Approximate values from a learned model for real and hypothetical materials (not simulated directly):

Calculations on Al2O3-HfO2-TeO2 glass (molar ratio 57.5:25.2:17.3) with ML-r2SCAN (remark: a learned potential made the glass) yield a low-frequency dielectric constant of 11.2.
With ML-r²SCAN+rVV10, we obtain for Sb2TeSe2 (I4mm) a CBM effective mass of 0.149 m_0.
Calculations on the (210) surface of IrPdP (Pnma) with ML-r2SCAN yield an adsorption energy E_ads of H at the r2SCAN level of -0.66 eV.
Calculations on Zn20Ga6N4O39 (P-31m) with ML-r2SCAN yield a directionally averaged lattice thermal conductivity κ_l at 300 K for a monoisotopic composition (Peierls–Boltzmann equation, r2SCAN) of 2.66 W m⁻¹ K⁻¹.
With ML-r²SCAN+rVV10, we obtain for the (010) surface of Ba4As2Te (Cc) an E_vac − E_VBM of 3.50 eV.
With ML-r2SCAN, we obtain for AgMoF5 (C2/c) an E_form of -2.29 eV atom⁻¹.
Calculations on a two-layer Zr2PTe2 slab with ML-r²SCAN+rVV10 (remark: this method failed a lab check) yield a work of separation W_sep of 0.361 J m⁻².
With ML-r²SCAN+U, we obtain for NaCuMgGeBr4 (P21/m) a static dielectric constant κ of 11.2.
With ML-r²SCAN+rVV10 with HSE06 band edges, we obtain for a Pb(111)/Bi2O3(−101) (bismite structure) stack an n-type Schottky barrier of 1.37 eV.
Calculations on a (110)-oriented surface of HgCu3InF14 (F-43m) with ML-r2SCAN yield a surface energy γ of 0.46 J m⁻².
With ML-r2SCAN, we obtain for a (100)-oriented surface of silver bismuth selenide (Fd-3m) an E_vac − E_VBM of 4.69 eV.
With ML-r2SCAN, we obtain for amorphous Y oxynitride with 39% N (remark: a learned potential made the glass) a formation energy of -2.49 eV atom⁻¹.